Tb3CuO6 (P-1); ML-r2SCAN; static dielectric constant 16.2